Estimates for ideal, clean interfaces

Formula  Theory  Remark  Ideal work of separation [J m-2]
Ir(111) on Ti-ended Ti3AlC2(0001) (312 MAX structure)  ML-predicted r2SCAN+rVV10  this method has passed no lab check, and failed one on pairs that react  6
LaH2(111) on top of AlAs(111)A  ML-predicted r2SCAN+rVV10  this method failed a lab check: work of separation  1.7
BaSiN2(010) on top of Th3Sb4(110)  ML-predicted r2SCAN+rVV10  -  0.5
P41212 TeO2(101) on P3121 AlAsO4(0001)  ML-predicted r2SCAN+rVV10  -  1.2
BaPbO3(001) on top of rhombohedral GeTe(11-20)  ML-predicted r2SCAN+rVV10  -  1.6
PaN(111) on top of Pd16S7(110)  ML-predicted r2SCAN+rVV10  -  4.3
Ca(111) on BaSO4(100) (baryte structure)  ML-predicted r2SCAN+rVV10  this method failed a lab check: a work of adhesion's change between two substrates  1
P63/mcm Sc5Si3(10-10) on Fm-3m KI(110)  ML-predicted r2SCAN+rVV10  this method failed a lab check: work of separation  0.6